## Na in contact with CdZnTe$_{2}$(001)
ML-r²SCAN results
specific interfacial energy: -2.6 J/m²

## Pt in contact with SiGe(001)
ML-r²SCAN results
specific interfacial energy: -3.4 J/m²

## AuSn on InGaP2(110)
ML-r²SCAN results
specific interfacial energy: 0.6 J/m²

## RhSi in contact with AlSb(110)
ML-r²SCAN results
specific interfacial energy: 0.8 J/m²

## AuGa$_{2}$ in contact with Si(001), with F segregated at the interface
ML-r²SCAN results
specific interfacial energy: 0.0 J/m²

## Ho on GaN(10-10)
ML-r²SCAN results
specific interfacial energy: -2.9 J/m²

## CuS$_{2}$ in contact with diamond(110)
ML-r²SCAN results
specific interfacial energy: 3.9 J/m²

## NbZn$_{3}$ in contact with O-terminated diamond(001)
ML-r²SCAN results
specific interfacial energy: -2.4 J/m²

## Au3In on ZnO(0001)
ML-r²SCAN results
specific interfacial energy: 0.6 J/m²

## V4As3 on ZnTe(001)
ML-r²SCAN results
specific interfacial energy: 1.2 J/m²

## Ti$_{5}$Te$_{4}$ in contact with BeTe(110)
ML-r²SCAN results
specific interfacial energy: 0.4 J/m²

## YRh5 on Ga2AsSb(110)
ML-r²SCAN results
specific interfacial energy: -0.9 J/m²

## ScIr$_{2}$ in contact with Ga$_{2}$AsSb(001)
ML-r²SCAN results
specific interfacial energy: 0.4 J/m²

## YGa in contact with diamond(001)
ML-r²SCAN results
specific interfacial energy: 3.4 J/m²

## NbPd3 on AlGaAs2(001)
ML-r²SCAN results
specific interfacial energy: 0.6 J/m²

## ScB$_{2}$ in contact with N-terminated diamond(110)
ML-r²SCAN results
specific interfacial energy: 4.8 J/m²

## MoB in contact with ZnS(110)
ML-r²SCAN results
specific interfacial energy: 1.9 J/m²

## Re in contact with Ge(111)
ML-r²SCAN results
specific interfacial energy: 1.4 J/m²

## Pb in contact with CdS(000$\bar{1}$)
ML-r²SCAN results
specific interfacial energy: 0.2 J/m²

## LaZn in contact with CdTe(110)
ML-r²SCAN results
specific interfacial energy: -1.5 J/m²

## NiSi$_{2}$ in contact with 4H-SiC(0001)
ML-r²SCAN results
specific interfacial energy: 1.6 J/m²

## Be on GaAs(001)
ML-r²SCAN results
specific interfacial energy: 1.7 J/m²

## Hf$_{5}$Ga$_{3}$ in contact with GaP(110)
ML-r²SCAN results
specific interfacial energy: 0.0 J/m²

## TiAl$_{2}$ in contact with CdZnTe$_{2}$(001)
ML-r²SCAN results
specific interfacial energy: 0.9 J/m²